Machine-learning estimates, not calculations

{"compound": "Ta3B2(110) on an In4Te3(010) substrate", "method": "ML-estimated r²SCAN+rVV10", "remark": "this method failed a lab check: work of separation", "work of separation W_sep [J/m^2]": 1.43}
{"compound": "LaRu2(111) on an IrGe4(0001) substrate", "method": "ML-estimated r²SCAN+rVV10", "work of separation W_sep [J/m^2]": 3.12}
{"compound": "C2/m Lu2Si2O7(110) on P4/nmm SmSF(001)", "method": "ML-estimated r²SCAN+rVV10", "work of separation W_sep [J/m^2]": 0.75}
{"compound": "K2S3(110) on a Na3OCl(110) substrate", "method": "ML-estimated r²SCAN+rVV10", "work of separation W_sep [J/m^2]": 0.4}
{"compound": "F-43m GaAs(110) on Pnma LaAsTe(001)", "method": "ML-estimated r²SCAN+rVV10", "work of separation W_sep [J/m^2]": 0.56}
{"compound": "P-6m2 ZrTe(10-11) on Pnma TiSi(210)", "method": "ML-estimated r²SCAN+rVV10", "work of separation W_sep [J/m^2]": 2.19}
{"compound": "MoN(10-11) on a ScSi(010) substrate", "method": "ML-estimated r²SCAN+rVV10", "work of separation W_sep [J/m^2]": 2.68}
{"compound": "P63/mmc Zr(0001) on P-3m1 Rb2PtC2(10-10)", "method": "ML-estimated r²SCAN+rVV10", "remark": "this method failed a lab check: work of separation", "work of separation W_sep [J/m^2]": 0.66}
{"compound": "CrO2(101) on a RbLuSe2(10-11) substrate", "method": "ML-estimated r²SCAN+rVV10", "remark": "this method failed a lab check: work of separation", "work of separation W_sep [J/m^2]": 0.62}
{"compound": "VB(111) on a CaSe(100) substrate", "method": "ML-estimated r²SCAN+rVV10", "remark": "this method failed a lab check: work of separation", "work of separation W_sep [J/m^2]": 1.08}
{"compound": "CaMg2Sb2(10-11) on a BeO2H2(011) substrate", "method": "ML-estimated r²SCAN+rVV10", "work of separation W_sep [J/m^2]": 0.65}
{"compound": "ZrH2(101) on a Ti2O(0001) substrate", "method": "ML-estimated r²SCAN+rVV10", "work of separation W_sep [J/m^2]": 3.21}
{"compound": "NiSi(111) on a Nb5Te4(100) substrate", "method": "ML-estimated r²SCAN+rVV10", "work of separation W_sep [J/m^2]": 0.89}
{"compound": "HgIn(01-12) on a NdPt2(111) substrate", "method": "ML-estimated r²SCAN+rVV10", "work of separation W_sep [J/m^2]": 2.37}
{"compound": "FeCo(110) on a LaTaO4(001) substrate", "method": "ML-estimated r²SCAN+rVV10", "remark": "this method failed a lab check: work of separation", "work of separation W_sep [J/m^2]": 0.99}
{"compound": "NdZn(111) on a CuCrO2(11-20) substrate", "method": "ML-estimated r²SCAN+rVV10", "remark": "this method failed a lab check: work of separation", "work of separation W_sep [J/m^2]": 2.22}
{"compound": "Cmcm DyCl3(001) on Pnnm InS(100)", "method": "ML-estimated r²SCAN+rVV10", "work of separation W_sep [J/m^2]": 0.28}
{"compound": "Ru(0001) on a Rh(110) substrate", "method": "ML-estimated r²SCAN+rVV10", "work of separation W_sep [J/m^2]": 4.71}
{"compound": "P-6m2 LiPd(0001) on P3221 SiO2(10-11)", "method": "ML-estimated r²SCAN+rVV10", "remark": "this method failed a lab check: work of separation", "work of separation W_sep [J/m^2]": 3.19}
{"compound": "NdZn(111) on a BaAgP(11-20) substrate", "method": "ML-estimated r²SCAN+rVV10", "remark": "this method failed a lab check: work of separation", "work of separation W_sep [J/m^2]": 1.64}
{"compound": "Bi2MgO6(100) on a CaSe(100) substrate", "method": "ML-estimated r²SCAN+rVV10", "work of separation W_sep [J/m^2]": 1.35}
{"compound": "VN(100) on a Nb3Ge(110) substrate", "method": "ML-estimated r²SCAN+rVV10", "work of separation W_sep [J/m^2]": 3.29}
{"compound": "PtSe2(0001) on an IrO2(100) substrate", "method": "ML-estimated r²SCAN+rVV10", "work of separation W_sep [J/m^2]": 0.67}
{"compound": "LaSe(100) on a NbAu2(10-10) substrate", "method": "ML-estimated r²SCAN+rVV10", "work of separation W_sep [J/m^2]": 2.09}
{"compound": "Ni3S2(21-31) on a SiC2N4(111) substrate", "method": "ML-estimated r²SCAN+rVV10", "remark": "this method failed a lab check: work of separation", "work of separation W_sep [J/m^2]": 0.64}
{"compound": "TiSi2(021) (Cmcm) on a Nb2AlC(0001) substrate", "method": "ML-estimated r²SCAN+rVV10", "work of separation W_sep [J/m^2]": 4.18}
{"compound": "CsGeI3(11-20) on a RbN3(112) substrate", "method": "ML-estimated r²SCAN+rVV10", "work of separation W_sep [J/m^2]": 0.19}
{"compound": "SiO2(110) (I-42d) on a K2HgO2(110) substrate", "method": "ML-estimated r²SCAN+rVV10", "work of separation W_sep [J/m^2]": 1.3}
{"compound": "Im-3m Nb(111) on Fm-3m YN(100)", "method": "ML-estimated r²SCAN+rVV10", "remark": "this method failed a lab check: work of separation", "work of separation W_sep [J/m^2]": 2.32}
{"compound": "NbSe2(0001) on a Hf(10-10) substrate", "method": "ML-estimated r²SCAN+rVV10", "work of separation W_sep [J/m^2]": 2.51}
{"compound": "Ni3C(01-12) on a Nb5Si3(110) substrate", "method": "ML-estimated r²SCAN+rVV10", "work of separation W_sep [J/m^2]": 4.61}
{"compound": "P63/mmc Cd(0001) on P21/m Pt6Si5(001)", "method": "ML-estimated r²SCAN+rVV10", "work of separation W_sep [J/m^2]": 2.12}